Properties predicted by machine learning (not first-principles results)

Task: estimate the ML-r2SCAN meta-GGA result for AuAgLa$_{2}$ [P2$_{1}$/m].
Answer: incompressibility 59 GPa

Task: estimate the ML-r2SCAN+U and HSE06 result for chromium vanadate (CrVO$_{4}$) [P1].
Answer: ε$_{∞}$ 5.68

Task: estimate the ML-r2SCAN+rVV10 result for the (10-17) surface of In2SbAs [R3m].
Answer: surface energy γ 0.61 J m⁻²

Task: estimate the ML-HSE06 hybrid DFT result for a ZnSc$_{2}$O$_{4}$(001) slab [C2/m] (from the bulk band edges).
Answer: IP 7.36 eV